Estimated by a model fitted to DFT

formula; method; remark; result
Fm-3m NiSi2(111) on Pmc21 ScAlN2(110) [wurtzite (10-10)]; estimated r2SCAN+rVV10; this method failed a lab check: work of separation; work per unit area to separate the interface into two free surfaces 1.84 J m⁻²
Fm-3m Pt(110) on Fm-3m Ba2MgWO6(100); estimated r2SCAN+rVV10; this method failed a lab check: work of separation; work per unit area to separate the interface into two free surfaces 1.83 J m⁻²
Pm-3m BaNbO3(110) on I-42m V3S(110); estimated r2SCAN+rVV10; -; work per unit area to separate the interface into two free surfaces 1.71 J m⁻²
I4/mcm W5Si3(100) on P63/mmc Tc(10-11); estimated r2SCAN+rVV10; -; work per unit area to separate the interface into two free surfaces 4.34 J m⁻²
Cr₅B₃(112) (I4/mcm)/ZrS₂(0001) (P-3m1); estimated r2SCAN+rVV10; this method failed a lab check: work of separation; work per unit area to separate the interface into two free surfaces 2.41 J m⁻²
BeO(10-10) (P6₃mc)/CaSb₂O₆(10-12) (P-31m); estimated r2SCAN+rVV10; -; work per unit area to separate the interface into two free surfaces 0.97 J m⁻²
LaRh(001) (Cmcm)/AlInP₂(112) (P-4m2) [zincblende (110)]; estimated r2SCAN+rVV10; this method failed a lab check: work of separation; work per unit area to separate the interface into two free surfaces 2.14 J m⁻²
SnSb₂Te₄(0001) (R-3m)/GaSe(0001) (P-6m2); estimated r2SCAN+rVV10; -; work per unit area to separate the interface into two free surfaces 0.21 J m⁻²
MnTe(10-10) (P6₃/mmc)/AgGaTe₂(110) (I-42d); estimated r2SCAN+rVV10; -; work per unit area to separate the interface into two free surfaces 0.36 J m⁻²
Cu₁₅Si₄(110) (I-43d)/Bi(01-12) (R-3m); estimated r2SCAN+rVV10; -; work per unit area to separate the interface into two free surfaces 1.63 J m⁻²
P63/mmc Be(0001) on P4/nmm LaCuOS(101); estimated r2SCAN+rVV10; this method failed a lab check: work of separation; work per unit area to separate the interface into two free surfaces 1.42 J m⁻²
PtSn(10-11) (P6₃/mmc)/In(101) (I4/mmm); estimated r2SCAN+rVV10; -; work per unit area to separate the interface into two free surfaces 2.35 J m⁻²
TaSi₂(10-11) (P6₄22)/ZrB₂(10-11) (P6/mmm); estimated r2SCAN+rVV10; -; work per unit area to separate the interface into two free surfaces 3.21 J m⁻²
TiAl(001) (P4/mmm)/GaP(100) (F-43m); estimated r2SCAN+rVV10; this method failed a lab check: work of separation; work per unit area to separate the interface into two free surfaces 3.92 J m⁻²
Ag(001) bonded to Sc₂Si₂O₇(110); estimated r2SCAN+rVV10; this method failed a lab check: a work of adhesion's change between two substrates; reversible work per unit area to separate the interface into two free surfaces 0.58 J m⁻²
TaN(10-10) (P-6m2)/Tc(10-10) (P6₃/mmc); estimated r2SCAN+rVV10; -; work per unit area to separate the interface into two free surfaces 2.94 J m⁻²